Estimated by a model fitted to DFT

monoclinic ZrO2 [P2_1/c], strontium–iodine defect pair (Sr_Zr–I_O)
functional: ML-estimated HSE06
remark: shallow levels aren't counted
(-1/-3) level relative to the valence band maximum: 4.98 eV

h-BN [P63/mmc], C on N's site next to Zn on B's site
functional: surrogate HSE06
remark: shallow levels aren't counted
(+2/+1) level relative to the valence band maximum: 0.64 eV

β-Si3N4, silicon–sodium defect pair (Si_N–Na_Si)
functional: estimated HSE06
remark: shallow levels aren't counted
(+2/+1) level relative to the valence band maximum: 1.18 eV

HfZrO4 [Pc], vacancy–yttrium defect pair (V_Zr–Y_Hf), ordered alloy
functional: ML-predicted HSE06
remark: shallow levels aren't counted
(-1/-2) level relative to the valence band maximum: 1.85 eV

wurtzite GaN [P6_3mc], chlorine–zinc defect pair (Cl_i–Zn_Ga)
functional: ML-predicted HSE06
remark: shallow levels aren't counted
(+1/0) level relative to the valence band maximum: 0.02 eV

diamond cubic Si, potassium–vacancy defect pair (K_i–V_Si)
functional: ML-estimated HSE06
remark: shallow levels aren't counted
(+1/0) level relative to the valence band maximum: 0.24 eV

α-quartz SiO2, oxygen–boron defect pair (O_i–B_Si)
functional: ML-predicted HSE06
remark: shallow levels aren't counted
(+1/0) level relative to the valence band maximum: 1.23 eV

theta-Al2O3, defect pair of a vanadium interstitial and an aluminum interstitial
functional: ML-predicted HSE06
remark: shallow levels aren't counted
(+4/+3) level relative to the valence band maximum: 3.39 eV

rutile GeO2, zinc–arsenic defect pair (Zn_Ge–As_Ge)
functional: surrogate HSE06
remark: shallow levels aren't counted
(0/-1) level relative to the valence band maximum: 0.9 eV

cubic diamond (C), defect pair of a vanadium substitutional and an arsenic substitutional
functional: ML-predicted HSE06
remark: shallow levels aren't counted
(0/-1) level relative to the valence band maximum: 4.87 eV

4H-SiC [P63mc], Al on Si's site next to In on C's site
functional: ML-predicted HSE06
remark: shallow levels aren't counted
(+2/+1) level relative to the valence band maximum: 0.18 eV

zinc-blende InP [F-43m], As on In's site next to K on In's site
functional: ML-HSE06
remark: shallow levels aren't counted
(0/-1) level relative to the valence band maximum: 1.16 eV